# ML estimates for materials that may not exist (not first-principles results)

BaGa2MgPt in P4/mmm / ML-r2SCAN / predicted E<sub>g</sub> (with SOC) 0.0 eV
Ga2CrVO8 in Cmmm / ML-r2SCAN+U / predicted E<sub>g</sub> (with SOC) 0.2 eV
AlMg<sub>2</sub>AgS<sub>4</sub> in I-4, tetragonal / ML-HSE06+D3 / predicted E<sub>g</sub> (with SOC) 3.7 eV
Nb<sub>3</sub>AgSc<sub>11</sub>IO<sub>28</sub> in P2, monoclinic / ML-HSE06 / predicted E<sub>g</sub> (with SOC) 2.8 eV
Mn3Au(PO4)6 in P1 / ML-HSE06 / predicted E<sub>g</sub> (with SOC) 1.5 eV
InZn<sub>2</sub>Tl<sub>2</sub>F<sub>11</sub> in Cm, monoclinic / ML-HSE06 / predicted E<sub>g</sub> (with SOC) 3.4 eV
HfAg<sub>2</sub>Fr<sub>2</sub>S<sub>4</sub> in C222, orthorhombic / ML-HSE06 / predicted E<sub>g</sub> (with SOC) 3.1 eV
Te<sub>16</sub>H<sub>16</sub>Sn<sub>6</sub>O<sub>8</sub> in C2, monoclinic / ML-HSE06 / predicted E<sub>g</sub> (with SOC) 1.0 eV
MgLa2Te4 in R-3m / ML-HSE06 / predicted E<sub>g</sub> (with SOC) 1.6 eV
Mg3HgBi2Te7 in R-3m / ML-r2SCAN+rVV10 / predicted E<sub>g</sub> (with SOC) 0.2 eV
Sn<sub>2</sub>NiLa<sub>6</sub>Se<sub>14</sub> in P3, trigonal / ML-r2SCAN / predicted E<sub>g</sub> (with SOC) 1.3 eV
CuGaNb2O6 in C2/c / ML-HSE06 / predicted E<sub>g</sub> (with SOC) 2.2 eV